Learned estimates of DFT results for known or invented materials (not first-principles results):

ML-r2SCAN predicts that LaPd4CuGa2 [R-3m] has a shear sound velocity of 1.6 km s⁻¹. ML-r2SCAN predicts that YLaPd$_{2}$In$_{4}$ [P$\bar{3}$m1] has a lowest principal unscreened plasma frequency of 3.2 eV. ML-r²SCAN+U predicts that Ba$_{2}$Mg$_{3}$ScCo$_{7}$O$_{18}$ [Ama2] (T/K = 300) has a lattice thermal diffusivity (D$_{lat}$) of 3.7 mm²/s. ML-r²SCAN+rVV10 predicts that Rb$_{2}$YBiS$_{4}$ [P2/m] has a density of states effective mass for electrons of 0.6 mₑ.